Compound  Symmetry  Theory  Reflectivity at 550 nm [%]
Cu3Sr3Si  C2/m  ML-r2SCAN  51
InNi2Cu  Fm-3m  ML-r2SCAN  53